ML SnO/HfTe$_2$ interface by ML-r2SCAN+rVV10 with HSE06 band edges (remark: this method failed a lab check) → Schottky barrier Φ$_n$ 2.6 eV
ML MoSi$_2$N$_4$/Cd(0001) interface by ML-r2SCAN+rVV10 with HSE06 band edges (remark: this method failed a lab check) → Schottky barrier Φ$_n$ 0.1 eV
ML WSe$_2$/HfTe$_2$ interface by ML-r2SCAN+rVV10 with HSE06 band edges (remark: this method failed a lab check) → Schottky barrier Φ$_n$ 1.3 eV
ML Sb$_2$Te$_3$/Pt$_3$Sn(111) interface by ML-r2SCAN+rVV10 with HSE06 band edges (remark: this method failed a lab check) → Schottky barrier Φ$_n$ 0.0 eV